Estimates, from a fitted model

For each compound: ML-estimated static dielectric constant; ML-estimated band-gap energy [eV]; ML-estimated Debye characteristic temperature [K]; ML-estimated mean atomic volume [Å³ per atom]; ML-estimated formation enthalpy [eV/atom]
SrTi(GeO3)3, 12.6 3.88 454 13.48 -2.45
LaGa₃P₂H₆O₁₄ [R3̄m], 9.5 5.85 493 9.57 -2.14
Bi0.54Y0.46VO4, 25.3 2.59 363 13.59 -2.50
Ca₃MoO₆ [R3̄], 15.5 3.00 496 13.40 -2.94
Cd₀.₁₂Ca₀.₈₈O, 12.6 5.47 573 13.78 -3.05
Al₀.₉₃B₀.₀₇N, 9.6 5.90 949 10.19 -1.59
KBaF₃, 8.4 10.03 281 20.4 -3.67
Ca₅Sb₂IrO₄, 15.5 0.88 296 19.69 -2.24
V0.0744Fe0.8556O, 21.2 1.25 463 10.27 -1.58
Sn₀.₈Hf₀.₂S₂, 16.9 1.87 248 22.8 -0.74
Y₁.₉₉Eu₀.₀₁O₂Se, 13.1 3.67 410 17.17 -3.57
CuTeMoO₆, 14.5 2.62 310 13.25 -1.44
Cu₃NbGa₃Si₂O₁₄, 10.0 3.07 468 11.89 -2.19
CsNd₃Te₅, 14.4 1.27 157 38.3 -1.65
SrZrSi₂.₄Ge₀.₆O₉, 8.8 6.14 542 13.49 -3.21
MgIrTeO6, 11.2 1.17 447 11.16 -1.51